About these data: all values are estimated by a machine-learned model of the named method and are neither calculated nor measured. Some random noise has been added.

ML-predicted DFT (r2SCAN) puts the interfacial work of separation (both surfaces relaxed, impurity retained by the one that binds it more strongly) for Zr(0001) bonded to TiSi(110) (FeB structure) with Si at a coverage of 2/3 ML in between (remark: not checked against measurements) at 2.9 J m-2.
Our ML-predicted DFT (r2SCAN) estimate of the bulk-to-interface segregation energy for the Ta_i defect at the plane of contact between Cr (bcc) and SiGe(110) (remark: an idealized interface) is about -2.78 eV.
Q: What is the ML-predicted DFT (r2SCAN) segregation energy per dopant atom for an extra Au atom between lattice sites at the buried interface of V (bcc)-covered Si(110) (remark: an idealized interface)? A: -2.2 eV.
Note that the ML-predicted DFT (r2SCAN) interfacial segregation energy for an interstitial Mn atom at the plane of contact between ScPt (relaxed from COD 1523662) and SiGe(001) (remark: an idealized interface) is about -1.4 eV.
The relaxed work of adhesion obtained with ML-predicted r2SCAN+rVV10 for the Ni(111)/VN(110) (rock salt structure) boundary decorated with 5.1 H atoms per square nanometre (remark: this method has passed no lab check, and failed one on pairs that react) is about 3.2 J m-2.
